# Output of a DFT surrogate for real and hypothetical materials (not first-principles results)

| formula | space group | case | functional | remark | result |
|---|---|---|---|---|---|
| tetragonal Pd<sub>6</sub>ScTe | P4/mmm | - | ML-r²SCAN | - | intraband plasma frequency 3.41 eV |
| YBSe3 | P21/c | interstitial Y | ML-HSE | further charges may be stable | E(+1/0) - E<sub>VBM</sub> 1.98 eV |